S on Hg's site in Mg2HgS3 in Cc was studied in ML-DFT-HSE06 (remark: further charges may be stable), where its donor level (+/0) above E_v equals 0.9 eV.